# Approximate values from a learned model for known or invented materials (not simulated directly)

Within ML-r2SCAN, TaNi7 (I4/mmm) is found to have a shear modulus of 96 GPa.